However they are worded, all statements below give machine-learned estimates of the named method's results, not calculations or measurements. Some random noise has been added.

Density functional theory with estimated HSE puts the pairing energy (isolated neutral defects minus neutral pair, positive if bound) for monolayer MoS2 containing N at a site normally held by S and the Ni-on-Mo substitution as nearest neighbours at 0.2 eV.
We consider Mg on Sn's site next to interstitial Pd in alpha-SnO (P4/nmm), for which the estimated HSE binding energy (positive if they attract) (between neutral defects) is 0.8 eV.
The entry for Si on Ge's site next to interstitial vanadium in alpha-quartz GeO2 (P3121) records the estimated HSE binding energy (positive if they attract) (between neutral defects) as about 0.8 eV.
Question: For vanadium on Sn's site next to interstitial Mn in rutile SnO2 (P42/mnm), what is the E_b (neutral pair from neutral constituents, positive if bound) in estimated HSE? Answer: 1.7 eV.
The estimated HSE functional places the Eb (neutral defects, positive if bound) for the Ta interstitial adjacent to Mg on the B site in h-BN at about 5.1 eV.
Within estimated HSE, the binding energy of the complex (positive if bound) for neutral pair from neutral constituents for a rhenium–cadmium defect pair (Re_Ga–Cd_Ga) in alpha-GaN comes to about 1.5 eV.
In this work, the binding energy (positive if they attract) (between neutral defects) for Mg on Al's site next to Nb on La's site in rhombohedral LaAlO3 (R-3c) at the estimated HSE level is 4.53 eV.
Turning to Si on Cu's site next to interstitial Hf in Cu2O (Pn-3m), the estimated HSE binding energy (positive if they attract) (between neutral defects) amounts to about 2.0 eV.
Next is a complex of substitutional Au on the Zr site and substitutional Ge on the Hf site in ordered Hf$_{0.5}$Zr$_{0.5}$O$_2$ (Pc, no. 7, atomically ordered alloy), where estimated HSE puts the pairing energy (positive = bound) for neutral pair from neutral constituents at 0.6 eV.
